At the ML-r²SCAN+rVV10 level, hexagonal MoS2(0001) deposited on rhombohedral NaInSe2(11-20) shows an interface dipole of 0.1 eV.
At the ML-r²SCAN+rVV10 level, rhombohedral InSe(0001) deposited on orthorhombic LaGaO3(001) shows an interface dipole of -0.1 eV.
At the ML-r²SCAN+rVV10 level, cubic K2PdCl6(111) deposited on tetragonal Ca4Sb2O(001) shows an interface dipole of 1.8 eV.
According to ML-r²SCAN+rVV10, I4/mmm Rb2HgO2(001) on Pnma MoO3(100) has an interface dipole of -3.6 eV.
According to ML-r²SCAN+rVV10, cubic ScF3(110) deposited on rhombohedral RbLaS2(10-14), fit 2 has an interface dipole of 2.4 eV.
At the ML-r²SCAN+rVV10 level, P21/m In6S7(101) on P42/mnm MgH2(100) shows an interface dipole of 0.3 eV.
According to ML-r²SCAN+rVV10, Fdd2 PtF4(010) on Immm LiC(112) has an interface dipole of 4.0 eV.
At the ML-r²SCAN+rVV10 level, cubic Ag(100) deposited on hexagonal CaP(10-10) shows an interface dipole of 1.5 eV.
At the ML-r²SCAN+rVV10 level, monoclinic TaSe3(10-1) deposited on cubic CoAl2O4(100), fit 2 shows an interface dipole of -0.5 eV.
At the ML-r²SCAN+rVV10 level, trigonal MgBr2(0001) deposited on tetragonal CoF2(110) shows an interface dipole of -0.1 eV.
At the ML-r²SCAN+rVV10 level, hexagonal Os(0001) deposited on rhombohedral CuAlO2(01-12) shows an interface dipole of 1.2 eV.
At the ML-r²SCAN+rVV10 level, monoclinic ZnAs2(100) deposited on tetragonal Cu2ZnSnS4(001) shows an interface dipole of -0.5 eV.
At the ML-r²SCAN+rVV10 level, tetragonal RuO2(101) deposited on hexagonal Zr2N2S(0001) shows an interface dipole of 0.3 eV.
According to ML-r²SCAN+rVV10, rhombohedral CuGaO2(01-12) deposited on monoclinic TiS3(001) has an interface dipole of 0.0 eV.
At the ML-r²SCAN+rVV10 level, tetragonal Si3Ge(112) [diamond structure (110)] deposited on cubic Ge(111) shows an interface dipole of 0.1 eV.
According to ML-r²SCAN+rVV10, orthorhombic CaB2O4(001) deposited on orthorhombic Sr3SiO(010), fit 3 has an interface dipole of -0.3 eV.
At the ML-r²SCAN+rVV10 level, I41/a HfGeO4(001) on Pnma GeS(001) shows an interface dipole of 0.2 eV.
According to ML-r²SCAN+rVV10, cubic CdS(110) deposited on tetragonal ZrO2(100) has an interface dipole of 1.3 eV.
According to ML-r²SCAN+rVV10, cubic MgSe(100) deposited on tetragonal MgF2(100) has an interface dipole of -0.3 eV.
At the ML-r²SCAN+rVV10 level, cubic Cu(110) deposited on tetragonal AgAlS2(101) shows an interface dipole of -0.5 eV.
At the ML-r²SCAN+rVV10 level, tetragonal TaMoN(001) deposited on cubic Si(111) shows an interface dipole of -2.3 eV.
At the ML-r²SCAN+rVV10 level, cubic ZrB12(110) deposited on cubic Ge(100), fit 3 shows an interface dipole of 0.4 eV.
At the ML-r²SCAN+rVV10 level, monoclinic Cu2GeSe3(010) deposited on rhombohedral Ba3As2O8(0001) shows an interface dipole of 1.2 eV.
At the ML-r²SCAN+rVV10 level, Pm-3m SrTl(100) on Pnma Ba3GeO(010) shows an interface dipole of 1.9 eV.
According to ML-r²SCAN+rVV10, cubic NaBr(100) deposited on ZrNiPt(100) [F-43m] has an interface dipole of -1.5 eV.
At the ML-r²SCAN+rVV10 level, monoclinic Cu6Sn5(110) deposited on cubic CaF2(110), fit 2 shows an interface dipole of 1.6 eV.
At the ML-r²SCAN+rVV10 level, cubic LaS(100) deposited on cubic BaSnO3(100) shows an interface dipole of -1.4 eV.
According to ML-r²SCAN+rVV10, tetragonal Sr3SiO5(101) deposited on rhombohedral KLaO2(10-14) has an interface dipole of 1.0 eV.
At the ML-r²SCAN+rVV10 level, trigonal SrZn2P2(10-11) deposited on cubic MgSe(100) shows an interface dipole of -0.2 eV.
According to ML-r²SCAN+rVV10, cubic Ta(110) deposited on cubic Na2Se(111) has an interface dipole of 3.3 eV.
At the ML-r²SCAN+rVV10 level, cubic Fe(110) deposited on tetragonal Cu2ZnSnS4(001), fit 3 shows an interface dipole of 0.0 eV.
At the ML-r²SCAN+rVV10 level, P3121 BeF2(10-11) on P63/mmc MoTe2(0001) shows an interface dipole of 0.5 eV.